Estimates for ideal, clean interfaces

compound & method & remark & work of separation [J/m²] \\
\hline
MgCl₂(0001)/SrMg₂Bi₂(0001) interface & ML-estimated r²SCAN+rVV10 & - & 0.18 \\
P63/mmc Mg(0001) on P63/mmc NiAs(10-11) & ML-estimated r²SCAN+rVV10 & - & 1.99 \\
Nb₃Au(100)/Ba₃SiO₅(112) interface & ML-estimated r²SCAN+rVV10 & this method failed a lab check: work of separation & 1.15 \\
Al(111)/Ca-ended CaSnO₃(010) & ML-estimated r²SCAN+rVV10 & this method failed a lab check: a work of adhesion's change between two substrates & 1.3 \\
R-3c LaCuO3(11-20) on P6/mmm YbSi2(10-11) & ML-estimated r²SCAN+rVV10 & - & 3.84 \\
Ir(110)/Ca₃SiO(100) interface & ML-estimated r²SCAN+rVV10 & this method failed a lab check: work of separation & 2.95 \\
Pa-3 PdSb2(110) on Fm-3m Pt(100) & ML-estimated r²SCAN+rVV10 & - & 3.32 \\
AuBr(001)/OsSb₂(101) interface & ML-estimated r²SCAN+rVV10 & - & 0.41 \\
Pnma LaInO3(001) on Pbam Bi2Al4O9(100) & ML-estimated r²SCAN+rVV10 & - & 0.67 \\
CuPd(110)/BaF₂(111) & ML-estimated r²SCAN+rVV10 & this method failed a lab check: a work of adhesion's change between two substrates & 0.63 \\
I41/amd Mo2N(001) on Pnma Nb2C(100) & ML-estimated r²SCAN+rVV10 & - & 3.92 \\
CoSi₂(111)/ScAlN₂(110) [wurtzite (10-10)] interface & ML-estimated r²SCAN+rVV10 & this method failed a lab check: work of separation & 1.93 \\
HoTl(100)/CuAu(101) interface & ML-estimated r²SCAN+rVV10 & - & 3.04 \\
Ga₂Se₃(010)/Na₃OCl(110) interface & ML-estimated r²SCAN+rVV10 & - & 0.82 \\
tetragonal BaTiO₃(110)/Cu₂GeSe₃(010) interface & ML-estimated r²SCAN+rVV10 & - & 1.12 \\
PdCoO₂(011̄2)/PaAs(100) interface & ML-estimated r²SCAN+rVV10 & - & 2.65 \\
CdTe(110)/BeSe(110) interface & ML-estimated r²SCAN+rVV10 & - & 0.16 \\
BaO(100)/Ba₂SnO₄(001) interface & ML-estimated r²SCAN+rVV10 & - & 0.46 \\
LuPd(100)/HfS₂(0001) interface & ML-estimated r²SCAN+rVV10 & this method failed a lab check: work of separation & 2.11 \\
LiTl(110)/Cu(100) interface & ML-estimated r²SCAN+rVV10 & - & 2.09 \\
YSb(100)/LaOF(100) interface & ML-estimated r²SCAN+rVV10 & this method failed a lab check: work of separation & 0.73 \\
HfTe₂(0001)/Nb₃B₂(100) interface & ML-estimated r²SCAN+rVV10 & - & 1.58 \\
hexagonal La(0001)/Ta₃B₂(110) interface & ML-estimated r²SCAN+rVV10 & - & 3.28 \\
SrPd₂(110)/SiC(110) (F4̄3m) interface & ML-estimated r²SCAN+rVV10 & this method failed a lab check: work of separation & 2.85 \\